Cu2ScSe3 in I4/m was studied in ML-r2SCAN, where its plasma frequency equals 2.39 eV.
Within ML-r2SCAN, orthorhombic La2Sb2Si in Cmcm, no. 63 is found to have a shear modulus of 32.7 GPa.
Within ML-r2SCAN+rVV10, 1L TiS3 on a Nb2CS2 electrode is found to have an unrelaxed work of adhesion of 0.31 J m⁻².
Within ML-r2SCAN+rVV10 with HSE06 band edges, YF3(111) covered by Ru(0001) is found to have an electron Schottky barrier of 4.17 eV.
trigonal ordered Cs0.5Li0.5NdSe2(2-1-11) surface in P31m, no. 157 (from the bulk band edges) was studied in ML-HSE06 (remark: 4f levels left out), where its valence band maximum below the vacuum level equals 5.25 eV.
triclinic CaMg3Zr3Ni2O12 in P1, no. 1 was studied in ML-r2SCAN+U and HSE06, where its static k value equals 15.7.
Within ML-r2SCAN+rVV10, C2/c Nb2O5(111) on Pm-3m LiTl(110) (remark: this method failed a lab check) is found to have a W_sep of 1.30 J m⁻².
The (011) surface of ScNi2Au in Cmcm was studied in ML-r2SCAN, where its electron work function equals 4.25 eV.
Within ML-r2SCAN+rVV10, melt-quenched amorphous HfO2-SiO2-Al2O3-ZrO2 (30.2 mol% SiO2, 13.4 mol% ZrO2 and 11.7 mol% Al2O3, balance HfO2) (remark: a learned potential made the glass) is found to have a formation energy relative to the pure elements of -3.39 eV/atom.
trigonal AgPd2Se3(11-20) surface in P-3m1, no. 164 was studied in ML-r2SCAN+rVV10, where its electron work function equals 5.48 eV.
ZrAs on Si(111) was studied in ML-r2SCAN, where its γ_int equals 0.80 J m⁻².
monoclinic KCo2Se3(10-1) surface in P21/m, no. 11 was studied in ML-r2SCAN+rVV10, where its surface energy per unit area equals 0.31 J m⁻².
tetragonal Sc15Al3Se8S4 in P4/m, no. 83 was studied in ML-r2SCAN, where its shear modulus equals 53 GPa.
Within ML-r2SCAN, monoclinic ordered Mg0.75Cd0.25O in Cm, no. 8 (at T = 300 K) is found to have a κ_lat without phonon-isotope scattering of 23.9 W/mK.
1L SnSe2 on a Ru(10-11) electrode was studied in ML-r2SCAN+rVV10, where its unrelaxed work of adhesion equals 6.02 J m⁻².
tetragonal Ir3Pd4Ga(114) surface in I4/mmm, no. 139 was studied in ML-r2SCAN, where its electron work function equals 5.13 eV.
A neutral S vacancy in monoclinic LiGeSeS in C2/m, no. 12 (S-rich limit) was studied in ML-r2SCAN+rVV10, where its defect formation energy equals 1.67 eV.
a film of tetragonal Sr2ZnN2(001) on cubic Si(111) was studied in ML-r2SCAN+rVV10 with HSE06 band edges, where its ΔEv (Sr2ZnN2 relative to Si) equals 0.12 eV.
cubic AgBaRhF6 in F-43m, no. 216 was studied in ML-r2SCAN, where its predicted electronic band gap equals 2.34 eV.
Within ML-r2SCAN, HgPd3Se4 in P-43n is found to have a K0 of 90 GPa.
C36H42Cr in P-31m was studied in ML-r2SCAN+rVV10, where its hole mass equals 18.4 m_e.
Within ML-r2SCAN, orthorhombic ErNiAl4 in Cmcm, no. 63 is found to have a heat of formation of -0.57 eV/atom.
Within ML-r2SCAN+rVV10 with HSE06 band edges, C2/c Ta2O5(100) on P-31m InSiTe3(0001) is found to have a ΔEv (Ta2O5 relative to InSiTe3) of -3.21 eV.
HfTiSe4 in P2/m was studied in ML-r2SCAN+rVV10, where its K0 equals 35.5 GPa.
Within ML-r2SCAN+rVV10 with HSE06 band edges, a film of stannite-type Cu2CdSnTe4(001) on tetragonal CuGaS2(110) is found to have a ΔEv (Cu2CdSnTe4 relative to CuGaS2) of 0.79 eV.
the SrHf0.75Ge0.25O3/Ba0.5Pb0.5TiO3 heterojunction, coherently strained to (001)-oriented BaGeO3 was studied in an ML model of a dielectric-dependent hybrid + spin-orbit coupling (remark: this method failed a lab check), where its ΔEv (SrHf0.75Ge0.25O3 relative to Ba0.5Pb0.5TiO3) equals -1.34 eV.
1L MoS2 on a Ru(10-11) electrode was studied in ML-r2SCAN+rVV10, where its unrelaxed work of adhesion equals 1.86 J m⁻².
Ge at infinite dilution in omega-Hf was studied in ML-r2SCAN, where its ΔH_sol (elemental solute reference) equals -0.61 eV.
Within ML-r2SCAN, orthorhombic ZnBeS2 in Pca21, no. 29 is found to have an ε∞ (r2SCAN) of 5.22.
Cl on O's site in Sc2WO6 in P42/mnm was studied in ML-r2SCAN with HSE06 band edges (remark: further charges may be stable), where its E(0/1+) - E_VBM equals 3.24 eV.
Within ML-r2SCAN, melt-quenched amorphous TiO2-SiO2-MgO (31 mol% SiO2 and 27 mol% MgO, balance TiO2) (remark: a learned potential made the glass) is found to have a predicted bandgap with tail states of 3.06 eV.
monoclinic Sr4Li2O5(10-1) surface in C2/m, no. 12 was studied in ML-r2SCAN, where its surface energy per unit area equals 0.63 J m⁻².